Machine-learning estimates, not calculations

1. monoclinic ZrO2 in P21/c, La on Zr's site next to Na on Zr's site: ML-HSE06 binding energy (positive if they attract) (La_Zr(-1) + Na_Zr(-3) → La_Zr–Na_Zr(-4)) -0.33 eV
2. β-gallium oxide, La_Ga–Mg_Ga: ML-estimated HSE06 (remark: shallow levels aren't counted) transition level below conduction band (0/-1) 3.09 eV
3. alpha-quartz GeO2 in P3121, S on O's site next to Si on Ge's site: ML-predicted HSE06 binding energy (positive if they attract) (between neutral defects) -0.41 eV
4. bixbyite indium oxide in #206, Be_In–Zr_In: ML-predicted HSE06 binding energy (positive if they attract) (Be_In(0) + Zr_In(+1) → Be_In–Zr_In(+1)) 0.2 eV
5. 4H-silicon carbide in #186, F_C–S_C: estimated HSE06 (remark: shallow levels aren't counted) transition level above valence band (+3/+2) 1.85 eV
6. monoclinic HZO in #7, Mn_Hf–Cr_i, modeled as an ordered alloy: estimated HSE06 binding energy (positive if they attract) (Mn_Hf(+1) + Cr_i(+4) → Mn_Hf–Cr_i(+5)) 0.53 eV
7. rhombohedral lanthanum aluminate, N_i diffusion, q=+3: ML-estimated r2SCAN migration barrier 1.02 eV
8. gallium nitride, complex formed by a gallium interstitial and a vanadium interstitial: ML-HSE06 binding energy (positive if they attract) (between neutral defects) 1.84 eV
9. alpha-Al2O3 in R-3c, Ta on Al's site next to interstitial Cu: surrogate HSE06 binding energy (positive if they attract) (Ta_Al(0) + Cu_i(-1) → Ta_Al–Cu_i(-1)) 2.12 eV
10. silicon, Pd_Si–Cr_i: surrogate HSE06 binding energy (positive if they attract) (Pd_Si(-1) + Cr_i(+1) → Pd_Si–Cr_i(0)) 1.36 eV
11. cubic yttrium oxide, F_O–Na_Y: surrogate HSE06 (remark: shallow levels aren't counted) transition level below conduction band (0/-1) 4.9 eV
12. monoclinic hafnium oxide in #14, K_Hf–La_Hf: ML-estimated HSE06 binding energy (positive if they attract) (K_Hf(0) + La_Hf(-1) → K_Hf–La_Hf(-1)) 0.49 eV
13. Si2N2O in Cmc21, Mg migration by the interstitial mechanism, orthorhombic, charge 0: ML-predicted r2SCAN migration barrier 0.66 eV
14. tetragonal rutile tin dioxide, B_Sn–Mg_Sn: ML-predicted HSE06 binding energy (positive if they attract) (B_Sn(-1) + Mg_Sn(-1) → B_Sn–Mg_Sn(-2)) 0.47 eV
15. zinc-blende SiGe in F-43m, Sb on Si's site next to interstitial Li, an ordered alloy: ML-predicted HSE06 (remark: shallow levels aren't counted) transition level above valence band (+2/0) 0.9 eV
16. ordered zinc-blende InGaAs2, Hf_i diffusion, q=+1: ML-predicted HSE06 migration barrier 1.34 eV
17. zinc-blende CdTe in F-43m, Hf on Cd's site next to I on Te's site: ML-predicted HSE06 binding energy (positive if they attract) (Fermi level at the valence band's top) -0.69 eV
18. HfSiO4 in I41/amd, Fe on Hf's site next to K on Si's site: ML-estimated HSE06 (remark: shallow levels aren't counted) transition level below conduction band (+3/+2) 7.22 eV
19. aluminum nitride, C_N–Sn_Al: ML-estimated HSE06 binding energy (positive if they attract) (between neutral defects) 4.42 eV
20. germanium, Te_Ge–V_Ge: surrogate HSE06 binding energy (positive if they attract) (Te_Ge(+2) + v_Ge(-2) → Te_Ge–v_Ge(0)) 2.06 eV
21. gallium phosphide, Nb_Ga–Y_Ga: ML-estimated HSE06 binding energy (positive if they attract) (Nb_Ga(+1) + Y_Ga(0) → Nb_Ga–Y_Ga(+1)) 0.15 eV
22. monoclinic IGZO in #10, Mg_In–N_i, modeled as an ordered alloy: surrogate HSE06 (remark: shallow levels aren't counted) transition level below conduction band (0/-1) 0.68 eV
23. gallium antimonide, V_Ga-mediated Sr_Ga diffusion, q=+2: estimated r2SCAN migration barrier 2.07 eV
24. α-quartz SiO2 in P3221, interstitial K next to interstitial K: ML-predicted HSE06 binding energy (positive if they attract) (K_i(-1) + K_i(+1) → K_i–K_i(0)) 2.11 eV
25. tetragonal tin monoxide, Pd_i diffusion, q=+2: ML-predicted r2SCAN migration barrier 0.93 eV
26. cubic diamond (carbon), Ni_C–Li_i: surrogate HSE06 (remark: shallow levels aren't counted) transition level above valence band (+1/0) 1.41 eV
27. wurtzite beryllium oxide in #186, Si_Be–H_i: ML-predicted HSE06 (remark: shallow levels aren't counted) transition level above valence band (+3/+1) 3.24 eV
28. molybdenite (molybdenum disulfide) in #194, Nb_Mo–V_S: ML-estimated HSE06 (remark: shallow levels aren't counted) transition level above valence band (-1/-2) 1.34 eV
29. zinc-blende ZnSe in F-43m, Sn on Zn's site next to a vacancy of Zn: surrogate HSE06 binding energy (positive if they attract) (between neutral defects) 3.58 eV
30. indium phosphide, O_P–Cr_i: estimated HSE06 (remark: shallow levels aren't counted) transition level below conduction band (+1/0) 0.28 eV
31. Si3N4 in P63/m, S migration by the interstitial mechanism, β-phase, charge +1: ML-predicted HSE06 migration barrier 0.72 eV
32. anatase titanium dioxide in #141, Al_Ti–Li_i: ML-estimated HSE06 (remark: shallow levels aren't counted) transition level above valence band (+1/0) 0.68 eV